Estimates, from a fitted model

ML-estimated forbidden gap [eV]:
Zn0.3Ga0.5P0.7S0.5 1.77
HfK₂Se₃ 2.04
NiO₀.₉₆S₀.₀₄ (Fm3̄m) 3.52
Cd₄CsS₁₈Tb₉ 2.38
In₂Li₂SnTe₆ (Cc) 1.10
Ag₂I₃O₁₁P 3.23
Mg2Al2O5 7.51
Na3In7O12 3.27